These calculated values have been blurred a little, so none is exact

approximate HSE06 gives yttrium at an aluminum site paired with an extra, interstitial nitrogen atom in wurtzite AlN a transition level above valence band (+3/+2) of 0.13 eV.

approximate HSE06 predicts that Sr in place of one Hf atom paired with a Li_i interstitial in monoclinic HfO2 (P21/c) (remark: at or just beyond a band edge in HSE06) has a ε(-1/-2) − E_V of 5.78 eV.

approximate HSE06 gives C in place of one O atom next to S at an O site in β-Ga2O3 (remark: at or just beyond a band edge in HSE06) a ε(0/-2) above the valence band maximum of 4.15 eV.